Estimates, from a fitted model

For each compound: ML-estimated band gap [eV]; ML-estimated polycrystalline shear modulus [GPa]
Ba8Sc2IrO14, 1.11, 44.4
La2GdO4F, 5.50, 56
Sr2CuB2H12O12, 3.41, 23.5
Rb0.25Cs0.75Tl0.84Cl3, 2.67, 6.8
Bi4Se0.75Te4.25, 0.23, 19.1
Na2ZnSn2Se6, 2.14, 10.0
PrInSe3, 1.20, 25.7
Li8SnSe6, 2.47, 18.6
ZrZn2O4, 4.29, 62
Cs0.9Tl0.1Dy2Cl7, 5.82, 10.5
NaFeAs2O7, 2.42, 38.1
Li0.6N1.4CdGe, 1.52, 47.4
KNdIn4S8, 1.95, 22.4
K2SrSc2B4S11, 2.66, 17.3
RbNb3Te1.2P0.8O12, 3.31, 39.9
LiPrTe2, 1.58, 20.0